Formula & Symmetry & Functional & ΔEf [eV atom⁻¹] \\
\hline
tetragonal Ca6Pb2NF & P4/mmm, tetragonal & ML-r2SCAN+rVV10 & -1.44 \\